Estimated by a model fitted to DFT

Compound, Symmetry, Case, Method, Result
4H-SiC, "P63mc, no. 186", N_Si-Mg_Si complex, ML-predicted HSE06, "binding energy (Mg_Si^-1 + N_Si^+1 ⇌ (Mg_Si–N_Si)^0, energy released on pairing) 1.33 eV"
HfZrO4, Pc, "Li on Hf's site next to a vacancy of O, an ordered alloy", ML-estimated HSE06, "binding energy (Li_Hf^-3 + V_O^-2 ⇌ (Li_Hf–V_O)^-5, energy released on pairing) -0.55 eV"
rutile GeO2, P42/mnm, Si on Ge's site next to interstitial Na, ML-estimated HSE06, "binding energy (neutral pair from neutral constituents, energy released on pairing) 0.09 eV"
monoclinic HfO2, -, O_i-Na_i complex, ML-HSE06, "binding energy (Na_i^+1 + O_i^0 ⇌ (Na_i–O_i)^+1, energy released on pairing) 0.27 eV"
m-ZrO2, -, Si_Zr-Mo_Zr complex, ML-estimated HSE06, "binding energy (Mo_Zr^+1 + Si_Zr^0 ⇌ (Mo_Zr–Si_Zr)^+1, energy released on pairing) 0.3 eV"
cubic In2O3, -, defect pair of a vanadium interstitial and hafnium on the indium site, ML-predicted HSE06, "binding energy (EF = Ev + Eg/2, energy released on pairing) -1.07 eV"
diamond cubic Si, -, Cl_i-Al_Si complex, ML-HSE06, "binding energy (Al_Si^-1 + Cl_i^+1 ⇌ (Al_Si–Cl_i)^0, energy released on pairing) 1 eV"
hexagonal BN, -, P_B-As_N complex, estimated HSE06, "binding energy (n-type limit, EF = Ec, energy released on pairing) 2 eV"
alpha-quartz SiO2, "P3221, no. 154", B_Si-As_Si complex, ML-predicted HSE06, "binding energy (n-type limit, EF = Ec, energy released on pairing) -0.58 eV"
corundum (Al2O3), -, Re_Al-B_Al complex, estimated HSE06, "binding energy (B_Al^0 + Re_Al^+4 ⇌ (B_Al–Re_Al)^+4, energy released on pairing) 0.82 eV"
C, "Fd-3m, no. 227", Cu_i-Mg_C complex, surrogate HSE06, "binding energy (neutral pair from neutral constituents, energy released on pairing) 4.75 eV"
wurtzite AlN, P63mc, Ca on Al's site next to Sc on Al's site, estimated HSE06, "binding energy (Ca_Al^0 + Sc_Al^0 ⇌ (Ca_Al–Sc_Al)^0, energy released on pairing) 0.01 eV"
rutile SnO2, -, Co_i-Si_O complex, estimated HSE06, "binding energy (neutral pair from neutral constituents, energy released on pairing) 1.91 eV"
hexagonal La2O3, "P-3m1, no. 164", Si_La-N_O complex, ML-estimated HSE06, "binding energy (N_O^+4 + Si_La^+1 ⇌ (N_O–Si_La)^+5, energy released on pairing) 1.07 eV"
zinc-blende Si0.5Ge0.5, "F-43m, no. 216", "O_i-Li_i complex, ordered alloy structure", surrogate HSE06, "binding energy (Li_i^+1 + O_i^0 ⇌ (Li_i–O_i)^+1, energy released on pairing) 0.35 eV"
MgO, "Fm-3m, no. 225", Ni_Mg-B_Mg complex, estimated HSE06, "binding energy (B_Mg^+1 + Ni_Mg^0 ⇌ (B_Mg–Ni_Mg)^+1, energy released on pairing) 0.56 eV"
cubic BAs, "F-43m, no. 216", Y_B-Sr_B complex, ML-estimated HSE06, "binding energy (Sr_B^0 + Y_B^0 ⇌ (Sr_B–Y_B)^0, energy released on pairing) 0.33 eV"
InGaZnO4, "P2/m, no. 10", "H_i-As_O complex, ordered alloy structure", ML-HSE06, "binding energy (neutral pair from neutral constituents, energy released on pairing) 1.69 eV"
wurtzite ZnO, P63mc, interstitial Cl next to interstitial Cr, ML-predicted HSE06, "binding energy (Cl_i^+1 + Cr_i^+2 ⇌ (Cl_i–Cr_i)^+3, energy released on pairing) -0.71 eV"
α-GaN, -, N_i-C_N complex, ML-estimated HSE06, "binding energy (n-type limit, EF = Ec, energy released on pairing) -0.2 eV"
zinc-blende CdTe, F-43m, La on Cd's site next to interstitial Cu, surrogate HSE06, "binding energy (La_Cd^+1 + Cu_i^+1 ⇌ (La_Cd–Cu_i)^+2, energy released on pairing) -0.2 eV"
α-CaF2, -, Te_F-Si_Ca complex, ML-HSE06, "binding energy (Si_Ca^0 + Te_F^-1 ⇌ (Si_Ca–Te_F)^-1, energy released on pairing) 1.82 eV"